Estimates, from a fitted model

# ML-estimated Young's modulus [GPa]
cesium magnesium nitride Cs7Mg4N45 30.0
CRu3 (Pnma) 314
intermetallic Ga0.8Cu6.1Cr0.22W0.88 169
intermetallic Mn3CoSn2 127
hafnium niobium telluride Hf0.18Nb0.82Te2 (P6/mmm) 68
intermetallic Nb0.86Sn0.14 (Im-3m) 138
VGe2 (P6422) 255
intermetallic Lu2Ga3Ni 141
Mg2Ti2Ga9Sb4Ir6 144
Fe0.97Ni0.03 198
titanium vanadium carbide Ti0.2V0.8C 473
intermetallic Ta0.88Fe0.12 215
hafnium tantalum boride Hf0.3Ta0.7B 492
TiZrWC3 470
Ti2BS 270
HfTaNbAlVC5 414
iron silver boride Fe2AgB4 265
ScSb5Ir3 155
intermetallic MnZr 129
Pt2OB4 213
intermetallic Hf0.15Ti0.85 120
intermetallic HfPtGa 211
Si0.8Co5.372Fe0.948Mo0.88 252
CaFe2Se2O 66